Learned estimates of DFT results for materials that may not exist

* sodium diuranate (Na2U2O7) (#64): ML-r2SCAN meta-GGA high-frequency relative permittivity 4.04
* Y6UN8 (Fm-3m): ML-r2SCAN meta-GGA estimated energy band gap 1.16 eV
* AuZn18W17Sr36 (P-6m2): ML-HSE06 hybrid DFT estimated energy band gap 0.00 eV
* Ge3As2Se3 (#81): ML-r2SCAN+rVV10 estimated energy band gap 1.00 eV
* Na3Sb (P63/mmc): ML-r2SCAN and r2SCAN+rVV10 high-frequency relative permittivity 7.12
* SrAlTlGaPd(001) (#129): ML-RPBE CH3 adsorption energy (RPBE) 0.88 eV
* La24Zn6Ru2N (#8): ML-r2SCAN, quasi-harmonic to first order mean linear thermal expansion coefficient at room temperature from r2SCAN 11.6 ppm/K
* non-crystalline titanium silicon oxynitride (Si/(Ti+Si) = 0.43, N/(N+O) = 0.34): ML-r2SCAN+rVV10 (remark: a learned potential made the glass) mass density ρ_m 3.43 g cm⁻³
* CdGe2As2(10-17) (#166): ML-r2SCAN+rVV10 surface energy σ 0.61 J/m^2
* K0.5Na0.5TaO3/Ba0.5Ca0.5TiO3 on SrTiO3(001): an ML model of a dielectric-dependent hybrid + spin-orbit coupling (remark: this method failed a lab check) valence band offset (first layer relative to the second layer) -0.47 eV
* LuNb/amorphous Al2O3 interface: ML-r2SCAN meta-GGA (remark: a learned potential made the glass) work of separation W_sep without relaxation 3.57 J/m^2
* GeO2(100) (P42/mnm) on K2MgH4(001) (I4/mmm), lattice match 2: ML-r2SCAN+rVV10 (remark: this method failed a lab check) work of interfacial separation 0.33 J/m^2